Surrogate-model predictions

tetragonal Gd2BiO2(001)/hexagonal Ti2GaN(0001) stack by ML-predicted r²SCAN+rVV10 -> work of separation 3.18 J/m²
orthorhombic HfSi2(010)/rhombohedral TlBiS2(10-11) stack by ML-predicted r²SCAN+rVV10 (remark: this method failed a lab check: work of separation) -> work of separation 1.53 J/m²
tetragonal RuO2(110)/tetragonal Nb5Se4(110) stack by ML-predicted r²SCAN+rVV10 -> work of separation 1.72 J/m²
tetragonal La2O2Te(101)/cubic SrF2(111) stack by ML-predicted r²SCAN+rVV10 -> work of separation 0.49 J/m²
monoclinic Zn2V2O7(021)/tetragonal Na3PaF8(110) stack by ML-predicted r²SCAN+rVV10 -> work of separation 0.64 J/m²
P3221 SiO2(10-11) on Fm-3m PbF2(110) by ML-predicted r²SCAN+rVV10 -> work of separation 1.59 J/m²
hexagonal CuI(11-20)/trigonal CaZn2As2(0001) stack by ML-predicted r²SCAN+rVV10 -> work of separation 0.4 J/m²
tetragonal IrO2(101)/hexagonal PrBr3(10-10) stack by ML-predicted r²SCAN+rVV10 (remark: this method failed a lab check: work of separation) -> work of separation 0.84 J/m²
trigonal Cs2PtC2(11-20)/tetragonal Sr3SiO5(110) stack by ML-predicted r²SCAN+rVV10 -> work of separation 0.9 J/m²
cubic ScNi2(111)/tetragonal TiSb2(110) stack by ML-predicted r²SCAN+rVV10 -> work of separation 3.02 J/m²
cubic HfIr3(100)/rhombohedral SrZrN2(10-14) stack by ML-predicted r²SCAN+rVV10 (remark: this method failed a lab check: work of separation) -> work of separation 2.08 J/m²
hexagonal AlTi4N3(0001)/cubic BeSe(100) stack by ML-predicted r²SCAN+rVV10 (remark: this method failed a lab check: work of separation) -> work of separation 2.15 J/m²